# Approximate values from a learned model for materials that may not exist

Compound; Symmetry; Theory; Average interband ε₂ between 800 and 2500 nm
Ti4PtIr3; Fmmm; ML-r2SCAN meta-GGA; 27
Hf5Pt6Ga; Immm; ML-r2SCAN meta-GGA; 41
Sc2BeSi3; P6/mmm; ML-r2SCAN meta-GGA; 34
AlNi2Zn5; Immm; ML-r2SCAN meta-GGA; 35
RhGaTe; F-43m; ML-r2SCAN meta-GGA; 14
Ta4ScMn3; I4/mmm; ML-r2SCAN meta-GGA; 31
ScMg3Ir8; P3m1; ML-r2SCAN meta-GGA; 52
CaRh2Ir; R-3m; ML-r2SCAN meta-GGA; 61
Cr2VPd; Cmcm; ML-r2SCAN meta-GGA; 38
InTa6S8; P-3; ML-r2SCAN meta-GGA; 8
CaO2Ga4; Cmmm; ML-r2SCAN meta-GGA; 24
Ca2NiC; P-6m2; ML-r2SCAN meta-GGA; 14
Hf6GaS4; Cmcm; ML-r2SCAN meta-GGA; 40
Ni2Sn3; P4/mmm; ML-r2SCAN meta-GGA; 33
Ca2NiCu3Bi4; P-4m2; ML-r2SCAN meta-GGA; 26
Sr3Ge5; P4mm; ML-r2SCAN meta-GGA; 18
LaRuSi; Pnma; ML-r2SCAN meta-GGA; 25
BaMnSnBi; I4/mmm; ML-r2SCAN+rVV10; 16
TaHf; Immm; ML-r2SCAN meta-GGA; 43
Sr2ScRe4Si3; P-1; ML-r2SCAN meta-GGA; 18
YAl19Ga2Ni3Pt13; Pm-3m; ML-r2SCAN meta-GGA; 35
CaMgPd2Sr4; Amm2; ML-r2SCAN meta-GGA; 31
Y6Zn8Fe3Rh2Au10; Pmmm; ML-r2SCAN meta-GGA; 48
ZrNi2Au8; C2/m; ML-r2SCAN meta-GGA; 47
LaFeCoC2; I-4m2; ML-r2SCAN meta-GGA; 30
WFe9Al2; P4/mmm; ML-r2SCAN meta-GGA; 51
Pd2PtBa; F-43m; ML-r2SCAN meta-GGA; 28
HfNb3Si2Rh2; P4/mmm; ML-r2SCAN meta-GGA; 44
BaRh2AsP; Cmcm; ML-r2SCAN meta-GGA; 22
TiTa2GeC2; I4/mmm; ML-r2SCAN meta-GGA; 36
La2Pd2Bi; P4/mbm; ML-r2SCAN meta-GGA; 27
NiInSb; F-43m; ML-r2SCAN meta-GGA; 16